{"formula": "Tb₂ErTm₃Ag₂Sn₄", "sg": "P4₁, no. 76", "xc": "ML-r²SCAN", "imaginary part of the interband dielectric function at 1 eV": 20.2}
{"formula": "Pd2Cu(Te2O4F2)(TeO3)2", "sg": "P-1", "xc": "ML-r²SCAN", "energy of the next same-spin conduction band above the lowest conduction band [eV]": 0.32}
{"formula": "Be₆CrAg₃Pd₁₃Au", "sg": "Pnma, no. 62", "xc": "ML-r²SCAN", "hyperbolic bandwidth [eV]": 0.000}
{"formula": "Ba3Ag2Ge4", "sg": "C2/m", "xc": "ML-r²SCAN", "average elastic wave velocity vm [km s⁻¹]": 2.35}
{"formula": "Nb4Fe3Ag3Sb6N5", "sg": "P4/mmm", "xc": "ML-r²SCAN", "maximum spin moment within an atomic sphere [μ_B]": 2.56}
{"formula": "CdBiBO₄", "sg": "I4̄, no. 82", "xc": "ML-r²SCAN + spin-orbit coupling", "spin-orbit-induced spin splitting in the valence band [meV]": 19.27}
{"formula": "MgNiSn3", "sg": "Cmmm", "xc": "ML-r²SCAN", "second-order elastic constant C11 [GPa]": 115}
{"formula": "Pb₂Ga₄SiO₁₀", "sg": "Fdd2, no. 43", "xc": "ML-r²SCAN", "estimated smallest direct band-gap energy Eg,dir [eV]": 4.20}
{"formula": "Mg₂Al₇Cr₂Co₂Ir", "sg": "P4̄m2, no. 115", "xc": "ML-r²SCAN", "average elastic wave velocity vm [km s⁻¹]": 4.11}
{"formula": "Y(SeO₃)Cl", "sg": "Pnma, no. 62", "xc": "ML-r²SCAN", "estimated bandgap volume deformation potential αV [eV]": 1.84}
{"formula": "MgScGaTiO6", "sg": "R3", "xc": "ML-r²SCAN shifted to the HSE06 gap", "estimated absorption onset relative to the band gap [eV]": 0.058}
{"formula": "La₂Pt₄LiSi₃", "sg": "P4̄m2, no. 115", "xc": "ML-r²SCAN", "ρλ along the worst axis [×10⁻¹⁶ Ω m²]": 36.8}
{"formula": "Mn₃Co₂RuPt₂", "sg": "P2/c, no. 13", "xc": "ML-r²SCAN", "magnetic moment per atom [μ_B/atom]": 0.001}
{"formula": "Mg₄Se₃S", "sg": "Pmn2₁, no. 31", "xc": "ML-r²SCAN+rVV10 and r²SCAN", "magnitude of the hydrostatic piezoelectric coefficient dh [pC/N]": 0.49}
{"formula": "Sc₃Zr₄Ti", "sg": "Pmm2, no. 25", "xc": "ML-r²SCAN", "second-order elastic constant C66 [GPa]": 42.3}
{"formula": "Mg₇Sc₃Fe₁₄Ru₇C₉", "sg": "P4̄m2, no. 115", "xc": "ML-r²SCAN", "second-order elastic constant C13 [GPa]": 93}
{"formula": "PtMnPd₆", "sg": "P4/mmm, no. 123", "xc": "ML-r²SCAN", "largest site-resolved magnetic moment [μ_B]": 4.3}
{"formula": "Li₃Ca₂Mg₂Cu₈Pt₃", "sg": "R3m, no. 160", "xc": "ML-r²SCAN", "imaginary part of the interband dielectric function at 1.25 eV": 23.1}
{"formula": "CsDyCdTe3", "sg": "P-1", "xc": "ML-r²SCAN+rVV10", "width of the largest phonon bandgap [1/cm]": 2}
{"formula": "Sn₃Ir₂S₃", "sg": "R3̄, no. 148", "xc": "ML-r²SCAN", "estimated minimum direct band gap with spin-orbit coupling [eV]": 0.98}
{"formula": "Zr₃Ir₂PdPt₃", "sg": "P6̄2m, no. 189", "xc": "ML-r²SCAN", "imaginary part of the interband dielectric function at 1.5 eV": 23.4}
{"formula": "Cs₃RbTh₂S₆", "sg": "C2/m, no. 12", "xc": "ML-r²SCAN + spin-orbit coupling", "Eg (r2SCAN+SOC) [eV]": 2.98}
{"formula": "YIn₂BiTe₆", "sg": "C2/c, no. 15", "xc": "ML-r²SCAN+rVV10 shifted to the HSE06 gap", "589 nm absorption coefficient due to k-conserving transitions [per μm]": 18.8}
{"formula": "CaFeAsF", "sg": "P4/nmm", "xc": "ML-r²SCAN and PBEsol+U", "ε0 − ε∞": 7.5}